{"formula": "ZnIn2Se3", "sg": "R3m, no. 160", "xc": "ML-HSE06", "ε_inf": 6.92}
{"formula": "GeYAgS3", "sg": "Cmcm", "xc": "ML-r2SCAN", "ε_inf": 8.7}
{"formula": "CeTh6ZrO16", "sg": "R-3m, no. 166", "xc": "ML-r2SCAN", "ε_inf": 4.98}
{"formula": "LaGaN2", "sg": "P2_1/c, no. 14", "xc": "ML-HSEsol", "ε_inf": 6.47}
{"formula": "Fe2CoSiB6O14", "sg": "P312, no. 149", "xc": "ML-r2SCAN+U and HSE06", "ε_inf": 3.13}
{"formula": "MgThSi3O9", "sg": "R-3, no. 148", "xc": "ML-r2SCAN", "high-frequency dielectric constant ε_∞ (r2SCAN)": 3.35}
{"formula": "Fe6GaTi5O18", "sg": "P1", "xc": "ML-r2SCAN+U and HSE06", "ε_inf": 5.14}
{"formula": "silver(I) hexafluoroantimonate", "sg": "Ia-3, no. 206", "xc": "ML-r2SCAN", "ε_inf": 2.29}
{"formula": "Te3I8Br4", "sg": "P1, no. 1", "xc": "ML-r2SCAN+rVV10 and HSE06", "ε_inf": 6.43}
{"formula": "LiLa2CoO6", "sg": "P2_1/c, no. 14", "xc": "ML-HSE06", "ε_inf": 5.75}
{"formula": "SrLuHO2", "sg": "P3221", "xc": "ML-r2SCAN", "high-frequency dielectric constant ε_∞ (r2SCAN)": 3.85}
{"formula": "Ca3AlSb3", "sg": "Cmce, no. 64", "xc": "ML-r2SCAN and r2SCAN+rVV10", "ε_inf": 10.0}
{"formula": "Na2Li2Zr3N8", "sg": "Pmmn", "xc": "ML-r2SCAN", "high-frequency dielectric constant ε_∞ (r2SCAN)": 6.28}
{"formula": "LiSc2AlAg2O6", "sg": "C2, no. 5", "xc": "ML-HSE06", "ε_inf": 4.32}
{"formula": "Rb2Sb4O11", "sg": "C2/m", "xc": "ML-HSE06", "ε_inf": 3.09}
{"formula": "Gd16O23", "sg": "P1, no. 1", "xc": "ML-r2SCANh", "ε_inf": 4.11}
{"formula": "Tl2Ca2SnCl8", "sg": "C2/m", "xc": "ML-r2SCAN and r2SCAN+rVV10", "ε_inf": 3.36}
{"formula": "AgLiF6", "sg": "P-1", "xc": "ML-HSE06", "ε_inf": 3.13}
{"formula": "CaMgSc4O8", "sg": "R3m, no. 160", "xc": "ML-PBEsol", "ε_inf": 4.13}
{"formula": "Mn3As3S8O4", "sg": "Cmmm, no. 65", "xc": "ML-HSE06", "ε_inf": 4.88}
{"formula": "CsAgCuVTe4", "sg": "Ama2, no. 40", "xc": "ML-r2SCAN", "high-frequency dielectric constant ε_∞ (r2SCAN)": 7.94}
{"formula": "strontium titanium trioxide", "sg": "Pm-3m, no. 221", "xc": "ML-HSE06", "ε_inf": 5.14}
{"formula": "Ca2Hf5O12", "sg": "P-1, no. 2", "xc": "ML-r2SCAN", "ε_inf": 4.05}
{"formula": "FrCsSnH6O6", "sg": "P1, no. 1", "xc": "ML-r2SCAN", "ε_inf": 2.63}